Formula & Space group & Case & Theory & E_form [eV] \\
\hline
KCa2GaS4 & I-42m & neutral K vacancy (V(K)), K-rich & ML-r2SCAN+rVV10 & 4.08 \\